| formula | symmetry | method | remark | result |
|---|---|---|---|---|
| amorphous Co53Li47 oxynitride with 18% N | - | ML-r2SCAN+rVV10 | a learned potential made the glass | formation energy relative to the pure elements -1.50 eV/atom |
| SrCa₆Ta₃Ir₃O₂₀ | P1, no. 1 | ML-HSE06 hybrid DFT | - | electronic contribution to the dielectric constant 5.37 |